Surrogate-model predictions

estimated HSE06 predicts that P_O bound to a nearest-neighbour O vacancy with charge -1 in Al2O3 (θ-phase) has a migration barrier of 4.45 eV.

ML-r2SCAN gives Li_Ga + V_Ga complex, q = -3 in zinc-blende GaSb a kinetic barrier to long-range diffusion of 1.59 eV.

surrogate HSE06 predicts that C interstitial carrying total charge 0 in In2O3 (bixbyite) has a hopping barrier for long-range diffusion of 2.24 eV.

ML-predicted r2SCAN predicts that W_int in the +1 charge state in wurtzite GaN has a migration barrier of 1.13 eV.

ML-estimated r2SCAN gives Bi on interstitial sites carrying total charge +5 in bixbyite Sc2O3 a migration enthalpy of 2.55 eV.

surrogate HSE06 gives interstitially diffusing B in the -1 charge state in YF3 (orthorhombic) a migration barrier of 1.31 eV.

ML-estimated r2SCAN predicts that the -3 state of vacancy-assisted Lu on Ga sites (with V_Ga) in GaAs (zinc-blende) has a kinetic barrier to long-range diffusion of 2.21 eV.

ML-predicted r2SCAN predicts that interstitial Ta carrying total charge +2 in 3C-SiC has a migration energy of 1.82 eV.

surrogate r2SCAN gives O-site I with an adjacent O vacancy [+1] in hexagonal La2O3 a migration enthalpy of 2.82 eV.

ML-estimated HSE06 predicts that silicon hopping via vacancies in CdTe [F-43m] (zinc-blende, on Te's site, paired with a vacancy of Te, charge +2) has a long-range migration barrier of 1.12 eV.

ML-predicted r2SCAN gives K in interstitial configuration with charge +1 in cuprite Cu2O a rate-limiting migration barrier of 0.23 eV.

ML-r2SCAN gives W atom at an interstitial site with charge +3 in InGaZnO4 [P2/m] (ordered crystalline) a kinetic barrier to long-range diffusion of 1.21 eV.

ML-predicted r2SCAN predicts that diffusing Ga interstitials carrying total charge +1 in ZrO2 (tetragonal) has an activation energy for migration of 1.51 eV.

ML-predicted r2SCAN gives interstitial Si diffusion in SnO2 [P42/mnm] (rutile, charge 0) a long-range migration barrier of 0.96 eV.

estimated r2SCAN predicts that diffusing Al interstitials, q = -1 in α-quartz SiO2 has a migration enthalpy of 1.48 eV.

ML-HSE06 gives the 0 state of Cr_int in ZnO (wurtzite) a migration barrier of 0.96 eV.

estimated r2SCAN gives the Pt interstitial in charge state 0 in zinc-blende ZnS a kinetic barrier to long-range diffusion of 0.73 eV.

surrogate r2SCAN gives Pd_int with charge +1 in YOF [R-3m] (rhombohedral) a migration enthalpy of 1.57 eV.

estimated HSE06 gives interstitially diffusing Ti [+1] in Si3N4 [P63/m] (β-phase) a migration barrier of 0.95 eV.